Estimated by a model fitted to DFT

Task: estimate the surrogate HSE06 result for the F_i-N_i complex in wurtzite GaN (space group P63mc) (remark: shallow levels aren't counted).
Answer: ε(+1/0) above the valence band maximum 1.12 eV

Task: estimate the ML-predicted HSE06 result for Se on O's site next to interstitial F in bixbyite In2O3 (remark: shallow levels aren't counted).
Answer: (+1/-1) level measured from the valence band maximum 1.85 eV

Q: What does ML-predicted HSE06 give for a complex of a vacant Al site and the W-on-Al substitution at nearest-neighbour separation in wurtzite AlN (remark: shallow levels aren't counted)?
A: The location of ε(+2/+1) above the valence band edge is 1.11 eV.

Q: What does estimated hybrid DFT (HSE06) give for a pair made of a substitutional Pd impurity and vanadium in an interstitial position in C (space group #227) (remark: shallow levels aren't counted)?
A: The transition level above valence band (+1/0) is 2.05 eV.

Task: estimate the estimated HSE06 result for Sr at a site normally held by W immediately neighbouring Ge substituting for W in 2H-WSe2 (remark: shallow levels aren't counted).
Answer: -1/-2 level, VBM-referenced 0.83 eV

Task: estimate the ML-HSE06 result for Ni occupying one Be site directly beside substitutional Li on the Be site in α-BeO (remark: shallow levels aren't counted).
Answer: 0/-1 charge-state transition energy above the VBM 2.1 eV

Task: estimate the ML-estimated HSE06 result for the first-neighbour pair formed by In substituting for B and the Ge-on-B substitution in hexagonal BN (remark: shallow levels aren't counted).
Answer: transition level above valence band (0/-1) 3.23 eV

Task: estimate the estimated HSE06 result for the V_Hf-O_i pair in monoclinic HfO2 (remark: shallow levels aren't counted).
Answer: +1/0 thermodynamic level (from VBM) 1.06 eV

Q: What does surrogate HSE06 give for one Sb atom in place of a host Si atom directly beside one Na atom in an interstitial position in c-Si (remark: shallow levels aren't counted)?
A: The transition level above valence band (+2/0) is 0.98 eV.

Q: What does ML-predicted HSE06 give for the C_i-Cr_i complex in monoclinic Ga2O3 (remark: shallow levels aren't counted)?
A: The +4/+3 level relative to the VBM is 1.71 eV.

Q: What does ML-estimated HSE06 give for a single N atom replacing O adjacent to Ag at a site normally held by Al in alpha-Al2O3 (remark: shallow levels aren't counted)?
A: The ε(-2/-3) − E_V is 4.39 eV.

Task: estimate the ML-HSE06 result for a F interstitial beside Mg in place of one Ga atom in crystalline InGaZnO4, with Ga and Zn ordered in rows (remark: shallow levels aren't counted).
Answer: transition level above valence band (-1/-2) 1.45 eV

Task: estimate the ML-predicted HSE06 result for the Y_Si substitutional defect paired with the V_Si defect at nearest-neighbour distance in α-quartz SiO2 (space group P3221) (remark: shallow levels aren't counted).
Answer: -1/-2 level relative to the VBM 4.47 eV

Q: What does estimated HSE06 give for sodium in place of one carbon atom beside arsenic substituting for carbon in 4H-SiC (remark: shallow levels aren't counted)?
A: The ε(+2/+1) − E_V is 0.97 eV.

Q: What does estimated HSE06 give for Br at a site normally held by O with Mo substituting for Ge as its nearest neighbour in alpha-quartz GeO2 (remark: shallow levels aren't counted)?
A: The +2/+1 level, VBM-referenced is 2.07 eV.

Q: What does ML-predicted HSE06 give for a nearest-neighbor pair of titanium in place of one hafnium atom and substitutional carbon on the silicon sublattice in hafnon (HfSiO4) (remark: shallow levels aren't counted)?
A: The transition level above valence band (+2/+1) is 0.29 eV.

Task: estimate the estimated HSE06 result for Mo replacing a Ti atom beside Fe at a Ti site in tetragonal SrTiO3 (space group I4/mcm) (remark: shallow levels aren't counted).
Answer: energy of the +2/+1 transition above the valence band top 0.79 eV

Task: estimate the ML-estimated HSE06 result for a complex of a B_Ti substitution and C in place of one O atom in anatase TiO2 (remark: shallow levels aren't counted).
Answer: thermodynamic +3/+1 level above the valence band 3.44 eV

Task: estimate the ML-HSE06 result for the first-neighbour pair formed by the Cu_In substitutional defect and one Te atom in place of a host As atom in In0.5Ga0.5As, with In and Ga in alternate (001) planes (the real alloy is mostly random) (remark: shallow levels aren't counted).
Answer: energy of the 0/-1 transition above the valence band top 0.06 eV

Q: What does estimated HSE06 give for one Hf atom in place of a host Zn atom and O occupying one S site on neighbouring sites in zinc-blende ZnS (remark: shallow levels aren't counted)?
A: The location of ε(+2/+1) above the valence band edge is 2.39 eV.

Task: estimate the ML-predicted HSE06 result for Bi on Si's site next to a vacancy of Si in SiGe, ordered as zinc blende (the real alloy is random) (remark: shallow levels aren't counted).
Answer: transition level above valence band (0/-1) 0.51 eV

Q: What does ML-predicted HSE06 give for the Zn_Si substitutional defect directly beside the Se_N substitutional defect in beta-Si3N4 (remark: shallow levels aren't counted)?
A: The +1/0 charge-state transition energy above the VBM is 0.47 eV.

Q: What does ML-estimated HSE06 give for Hf substituting for Zr directly beside Se substituting for O in monoclinic ZrO2 (remark: shallow levels aren't counted)?
A: The location of ε(+2/0) above the valence band edge is 1.7 eV.

Q: What does ML-predicted HSE06 give for an extra, interstitial Na atom beside Sr replacing a Hf atom in HfZrO4 (space group Pc) (an ordered alloy) (remark: shallow levels aren't counted)?
A: The ε(+2/+1) − E_V is 0.54 eV.

Q: What does estimated HSE06 give for the nearest-neighbour configuration of the Mn_B substitutional defect and one Fe atom in place of a host B atom in zinc-blende BAs (remark: shallow levels aren't counted)?
A: The +1/-1 ionization level above the VBM is 0.72 eV.

Q: What does surrogate HSE06 give for the first-neighbour pair formed by a single N atom replacing O and one Re atom in place of a host Cu atom in cuprite Cu2O (remark: shallow levels aren't counted)?
A: The ε(+1/0) referenced to the valence band edge is 1.56 eV.

Task: estimate the ML-estimated HSE06 result for the Mg_Ga-V_Ga pair in zinc-blende GaP (remark: shallow levels aren't counted).
Answer: position of the -1/-2 level above the VBM 0.82 eV

Task: estimate the surrogate HSE06 result for substitutional Zr on the Zn site adjacent to the As-on-Zn substitution in zinc-blende ZnTe (remark: shallow levels aren't counted).
Answer: ε(+1/-1) − E_V 1.55 eV